| compound | symmetry | system | theory | remark | result |
|---|---|---|---|---|---|
| AuIn2 on InAlAs2(001) | - | - | ML-r2SCAN with HSE06 band edges | this method failed a lab check | electron barrier 0.7 eV |
| KSrTiTaO6 | No. 216 | S_i, optimal growth conditions for forming the defect | ML-r2SCAN with HSE06 band edges | further charges may be stable | formation energy with Fermi level in mid gap 3.7 eV |
| Ti6In2P | No. 189 | neutral V_Ti, μ_Ti at the Ti-rich limit | ML-r2SCAN meta-GGA | - | formation energy 2.2 eV |
| ZnMoWO4 | No. 14 | - | ML-r2SCAN meta-GGA | - | electron effective mass 0.6 electron masses |